Surrogate-model predictions for known or invented materials (not simulated directly):

Calculations on the ZnO(10-10) (P6_3mc)/ZrCl2(0001) (R3m) heterojunction with ML-r²SCAN+rVV10 with HSE06 band edges yield a VBM of ZnO relative to ZrCl2 of -2.1 eV. With ML-r²SCAN with HSE06 band edges, we obtain for Na substituting for F (Na_F) in ThBrF3 (Pnma) (growth conditions most conducive to defect formation) (remark: further charges may be stable) a defect formation energy with EF halfway between the VBM and CBM of 1.1 eV. Calculations on V solute in Ni at 500 K with ML-DFT-r2SCAN yield a ΔG_seg at grain boundaries of -0.2 eV. With ML-HSE06 + spin-orbit coupling, we obtain for the junction between SiGe (Ge content 9.375%) and SiGe (Ge content 84.375%), coherently strained to (001)-oriented Si0.6875Ge0.3125 (remark: this method failed a lab check) a CBM of Si0.15625Ge0.84375 relative to Si0.90625Ge0.09375 of 0.4 eV. Calculations on a neutral missing S atom (v_S) in Ba2SrS3 (P-3m1) (S-rich) with ML-r²SCAN+rVV10 yield an E_form of 5.1 eV. With ML-r²SCAN+rVV10, we obtain for Ba3AlO3NH2 (Fmm2) an isotropic average of the lattice thermal conductivity tensor at 300 K without isotopic disorder (phonon Boltzmann equation, r2SCAN meta-GGA) of 2.0 W/m-K. Calculations on the junction between β-Al0.5In0.25Ga1.25O3 and β-(Al0.75Ga0.25)2O3, coherently strained to (010)-oriented β-Ga2O3 with an ML model of a dielectric-dependent hybrid + spin-orbit coupling (remark: this method failed a lab check) yield a VBM of β-Al0.5In0.25Ga1.25O3 relative to β-Al1.5Ga0.5O3 of 0.2 eV. With ML-r²SCAN with HSE06 band edges, we obtain for F substituting for O (F_O) in ordered Mg0.25Cd0.75O (Pmn2_1) (remark: further charges may be stable) a donor level (1+/0) above Ev of 1.9 eV. With ML-DFT-HSE06, we obtain for a missing S atom (v_S) in MgZn2S3 (Fdd2) (remark: further charges may be stable) a donor level (1+/0) above Ev of 1.9 eV. Calculations on CsAu (Pm-3m) with ML-GW (G0W0@HSE06) yield a predicted Eg of 2.1 eV. With ML-DFT-r2SCAN, we obtain for Rh2MoSn (Fm-3m) an unscreened plasma frequency of 3.9 eV. With ML-DFT-r2SCAN, we obtain for Ti4GaSnN2 (P-6m2) a shear modulus of 102 GPa. Calculations on Ti2Ga3 on top of α-Ga2O3(11-20) with ML-DFT-r2SCAN yield an interfacial energy σ of -1.3 J m-2. Calculations on a dilute Zn solute in Sn (I41/amd) with ML-DFT-r2SCAN yield an E_sol relative to the pure solute element of 0.4 eV. Calculations on the CdTe(110) (F-43m)/Sc2S3(001) (Fddd) heterojunction with ML-r²SCAN+rVV10 with HSE06 band edges yield a VBM of CdTe relative to Sc2S3 of 0.6 eV. With ML-HSE06 + spin-orbit coupling, we obtain for the junction between GaSb and InGaSb (In content 6.25%), coherently strained to (001)-oriented GaSb (remark: this method failed a lab check) a CBM of In0.0625Ga0.9375Sb relative to GaSb of -0.1 eV. Calculations on glassy Hf0.56Si0.44O1.381N0.413 with ML-r²SCAN+rVV10 (remark: a learned potential made the glass) yield a ρ of 6.6 g/cm3. Calculations on a largely disordered HfW gate on a-ZrO2, interfacial oxygen 4.5 nm⁻² with ML-DFT-r2SCAN (remark: a learned potential made the glass) yield a W_sep (unrelaxed) of 4.2 J m-2. With ML-DFT-r2SCAN, we obtain for Ta3B4 on top of GaN(10-10) an interfacial energy σ of 2.1 J m-2. Calculations on a neutral missing Zn atom (v_Zn) in BaZr4ZnSi2S12 (P-6m2) (Zn-rich) with ML-DFT-r2SCAN yield an E_form of 0.7 eV. With ML-r²SCAN+U and HSE06, we obtain for MnB2O4 (P21/c) a total (electronic + ionic) dielectric constant of 12. Calculations on SrZn5Ta2O2N6 (P1) with ML-DFT-r2SCAN (remark: without LO-TO splitting) yield a highest phonon wavenumber at q = 0 (without LO–TO splitting) of 899 1/cm. With ML-DFT-r2SCAN, we obtain for ErRuMg3 (Pm-3m) a shear modulus of 32 GPa. With ML-DFT-r2SCAN, we obtain for Hf4TiIn3 (P4/mmm) a ΔEf of -0.2 eV per atom.